Estimated by a model fitted to DFT

* monoclinic gallia, fluorine–gallium complex (F_O–Ga_i): estimated hybrid DFT (HSE06) E_bind for F_O (q = +1) + Ga_i (q = +1) -> (F_O-Ga_i) (q = +2) (energy cost of separating the pair) -0.11 eV